## monolayer Sb2Te3 in contact with Mg(10-10)
ML-r2SCAN+rVV10 results
work of adhesion W_adh for rigid separation: 0.82 J/m2

## monolayer PtSe2 on V(110)
ML-r2SCAN+rVV10 results
work of adhesion W_adh for rigid separation: 3.60 J/m2

## monolayer MoSe2 on Cd(0001)
ML-r2SCAN+rVV10 results
work of adhesion W_adh for rigid separation: 0.47 J/m2

## monolayer ZrNCl in contact with VN(100)
ML-r2SCAN+rVV10 results
work of adhesion W_adh for rigid separation: 0.54 J/m2

## monolayer Sb2Te3 in contact with Ta(111)
ML-r2SCAN+rVV10 results
work of adhesion W_adh for rigid separation: 4.90 J/m2

## monolayer ZrS3 in contact with Cu3Au(111)
ML-r2SCAN+rVV10 results
work of adhesion W_adh for rigid separation: 1.08 J/m2

## monolayer SnS in contact with Ti3C2Cl2
ML-r2SCAN+rVV10 results
work of adhesion W_adh for rigid separation: 0.25 J/m2

## monolayer InSe in contact with NiSi2(110)
ML-r2SCAN+rVV10 results
work of adhesion W_adh for rigid separation: 0.33 J/m2